Estimated by a model fitted to DFT

| Compound | Method | Remark | Work of separation [J/m²] |
|---|---|---|---|
| Nb2GaC(0001)/BeTe(110) interface | ML-r2SCAN+rVV10 | this method failed a lab check: work of separation | 2.26 |
| ZrNi3(10-10)/AuSn4(001) interface | ML-r2SCAN+rVV10 | - | 2.85 |
| ZrW2(110)/TaSi2(10-10) interface | ML-r2SCAN+rVV10 | - | 5.29 |
| Pm-3m YbPd(110) on P42/m PdS(110) | ML-r2SCAN+rVV10 | this method failed a lab check: work of separation | 2.91 |
| BaAg2(011)/MgO2H2(0001) interface | ML-r2SCAN+rVV10 | this method failed a lab check: work of separation | 0.58 |
| Mo5Ge3(110)/SnSe2(0001) interface | ML-r2SCAN+rVV10 | this method failed a lab check: work of separation | 2.75 |
| I4/mmm TiH2(112) on P42/m PdS(100) | ML-r2SCAN+rVV10 | this method failed a lab check: work of separation | 2.36 |
| IrSi(011)/LaGa2(10-12) interface | ML-r2SCAN+rVV10 | - | 2.56 |
| InGaN2(010) [wurtzite (10-10)]/LiBr(100) interface | ML-r2SCAN+rVV10 | - | 0.75 |
| Ge2As2Te5(0001)/CuRhO2(11-20) interface | ML-r2SCAN+rVV10 | - | 1.1 |
| Al(100)/ScSi(001) interface | ML-r2SCAN+rVV10 | - | 1.79 |
| VTc(111)/CuCl(110) interface | ML-r2SCAN+rVV10 | this method failed a lab check: work of separation | 2.35 |
| Ti2Se(100)/Ti2N(110) interface | ML-r2SCAN+rVV10 | - | 3.46 |
| Pt(111)/Ta2B(211) interface | ML-r2SCAN+rVV10 | - | 5.56 |
| W(110)/Y-terminated YB2(0001) | ML-r2SCAN+rVV10 | this method has passed no lab check, and failed one on pairs that react | 3.33 |
| trigonal GeO2(10-11)/GaF3(10-14) interface | ML-r2SCAN+rVV10 | - | 1.48 |
| P63/mmc MoTe2(0001) on Fdd2 PdF4(100) | ML-r2SCAN+rVV10 | - | 1.05 |
| MoP(10-10)/TiAlN2(001) [rock salt (100)] interface | ML-r2SCAN+rVV10 | - | 2.42 |
| Cu2ZnGeTe4(001)/ZnSe2(100) interface | ML-r2SCAN+rVV10 | - | 0.6 |
| KDyS2(10-14)/NbRuSb(110) interface | ML-r2SCAN+rVV10 | - | 1.04 |
| I41/a CaMoO4(001) on Pnma NaMgF3(010) | ML-r2SCAN+rVV10 | - | 1.26 |
| V3S(110)/Pt2Si(112) interface | ML-r2SCAN+rVV10 | - | 2.96 |
| β-Co(110)/Nb3B4(001) interface | ML-r2SCAN+rVV10 | - | 4.13 |
| Ca3BiN(110)/Rb2Se(110) interface | ML-r2SCAN+rVV10 | - | 0.54 |